Machine-learning estimates, not calculations

When monoclinic lanthanum disilicate (011) with a tetragonal CoPt (101) overlayer is calculated with surrogate r2SCAN+rVV10 (remark: this method failed a lab check: work of separation), the ideal work of separation (W_sep) is 0.69 J m⁻².
We ran surrogate r2SCAN+rVV10 on hexagonal Nb₃Se₄ (112̄0) with a cubic Laves phase MgCu₂ (100) overlayer and found that its ideal work of separation (W_sep) is 1.16 J m⁻².
We ran surrogate r2SCAN+rVV10 on tetragonal Nb₃Si₂ (110) with a face-centered cubic thorium (111) overlayer and found that its ideal work of separation (W_sep) is 3.81 J m⁻².
When cubic barium fluoride (111) with a monoclinic magnesium metagermanate (110) overlayer is calculated with surrogate r2SCAN+rVV10, the ideal work of separation (W_sep) is 0.79 J m⁻².
We ran surrogate r2SCAN+rVV10 on Pm-3m ScPd3(100) on Pnma Ir3Si4(100) and found that its ideal work of separation (W_sep) is 3.98 J m⁻².
When orthorhombic AlInN₂ (110) [wurtzite (10-10)] with a trigonal platinum diselenide (0001) overlayer is calculated with surrogate r2SCAN+rVV10 (remark: this method failed a lab check: work of separation), the ideal work of separation (W_sep) is 0.63 J m⁻².
When cubic magnesium aluminate (110) with a cubic ruthenium aluminide (110) overlayer is calculated with surrogate r2SCAN+rVV10 (remark: this method failed a lab check: work of separation), the ideal work of separation (W_sep) is 1.44 J m⁻².
We ran surrogate r2SCAN+rVV10 on rhombohedral aluminum fluoride (112̄0) with a trigonal silica (011̄1) overlayer and found that its ideal work of separation (W_sep) is 1.77 J m⁻².
When WC-ended ditungsten carbide (110) (ζ-Fe2N structure) with a barium (110) overlayer is calculated with surrogate r2SCAN+rVV10 (remark: this method has passed no lab check, and failed one on pairs that react), the separation work is 2.2 J m⁻².
When orthorhombic chromium monoboride (010) with a tetragonal tin (100) overlayer is calculated with surrogate r2SCAN+rVV10, the ideal work of separation (W_sep) is 3.21 J m⁻².
We ran surrogate r2SCAN+rVV10 on orthorhombic zirconium digermanide (021) with a face-centered cubic platinum (110) overlayer and found that its ideal work of separation (W_sep) is 4.11 J m⁻².
We ran surrogate r2SCAN+rVV10 on tetragonal yttrium tetraboride (100) with a CrSi2-type niobium digermanide (101̄1) overlayer and found that its ideal work of separation (W_sep) is 2.13 J m⁻².